Estimated by a model fitted to DFT

Ge (space group Fd-3m), Ni migration by the interstitial mechanism, diamond-cubic, charge +1 by surrogate DFT-r2SCAN -> migration barrier 0.1 eV
HfZrO4 (space group Pc), Sc on Hf's site next to Y on Zr's site, an ordered alloy by ML-predicted DFT-HSE06 (remark: shallow levels aren't counted) -> charge-state transition level (+/0) under the CBM 5.03 eV